Estimated by a model fitted to DFT

HfO2 in P21/c, C substituting O and migrating via a O vacancy with charge -2, monoclinic
functional: ML-estimated HSE06
migration barrier: 3.33 eV

SiC in F-43m, diffusing N interstitials carrying total charge -1, 3C
functional: ML-estimated r2SCAN
migration barrier: 2.2 eV

Al2O3 in C2/m, migration of interstitial F, θ-phase, charge +1
functional: surrogate r2SCAN
diffusion barrier: 1.35 eV

ZnTe, -2 state of Mg on the Zn site paired with a Zn vacancy, zinc-blende
functional: ML-estimated HSE06
migration barrier: 1.25 eV

rhombohedral LaAlO3, mobile interstitial N in the +1 charge state
functional: ML-predicted r2SCAN
migration barrier: 1.63 eV

GeO2 in P42/mnm, interstitial Cr diffusion, rutile, charge +2
functional: ML-predicted HSE06
migration barrier: 0.88 eV

BAs in F-43m, +1 state of Ta(B) diffusing via V(B), zinc-blende
functional: ML-estimated r2SCAN
long-range migration barrier: 4.04 eV

zinc-blende GaAs, P_As + V_As complex, q = +3
functional: estimated r2SCAN
migration barrier: 1.99 eV

ZrO2, B_Zr bound to a nearest-neighbour Zr vacancy [-5], monoclinic
functional: ML-predicted HSE06
activation energy for migration: 2.29 eV

NiSi2 in Fm-3m, In_Si + V_Si complex, fluorite-type
functional: ML-r2SCAN
migration energy: 1.8 eV

anatase TiO2, migration of the vanadium interstitial, q=+2
functional: ML-estimated r²SCAN
migration barrier: 1.23 eV

ZrSiO4, Ag on interstitial sites in the 0 charge state, zircon-type
functional: estimated r2SCAN
rate-limiting migration barrier: 0.06 eV